Surrogate-model predictions

cubic AlAs(110)/hexagonal BaAgSb(10-10)
functional: ML-estimated r²SCAN+rVV10
work of separation: 0.6 J/m2

cubic YbIn(110)/TiSi2(001) (Cmcm)
functional: ML-estimated r²SCAN+rVV10
work of separation: 1.9 J/m2

cubic Li3Sb(100)/hexagonal BaAgP(10-10)
functional: ML-estimated r²SCAN+rVV10
work of separation: 0.8 J/m2

cubic TmIn3(100)/cubic Ag(111)
functional: ML-estimated r²SCAN+rVV10
work of separation: 1.9 J/m2

cubic Na(100)/tetragonal TaNi2(001)
functional: ML-estimated r²SCAN+rVV10
work of separation: 1.8 J/m2

cubic KTaO3(100)/tetragonal BaSrTi2O6(110) [perovskite (100)]
functional: ML-estimated r²SCAN+rVV10
work of separation: 1.2 J/m2

cubic Y2O3(110)/orthorhombic Gd3GaO6(110)
functional: ML-estimated r²SCAN+rVV10
work of separation: 1.8 J/m2

P6/mmm LaZn5(11-21) on Im-3m Li(110)
functional: ML-estimated r²SCAN+rVV10
work of separation: 1.7 J/m2

P42/mnm MoO2(001) on R-3m CdCN2(01-12)
functional: ML-estimated r²SCAN+rVV10
remark: this method failed a lab check: work of separation
work of separation: 1.2 J/m2

tetragonal BaTe3(100)/rhombohedral RbHoO2(0001)
functional: ML-estimated r²SCAN+rVV10
work of separation: 0.4 J/m2

cubic TaC(100)/cubic TiIr3(110)
functional: ML-estimated r²SCAN+rVV10
work of separation: 3.6 J/m2

hexagonal Ti3SiC2(0001)/orthorhombic WTe2(001)
functional: ML-estimated r²SCAN+rVV10
work of separation: 2.2 J/m2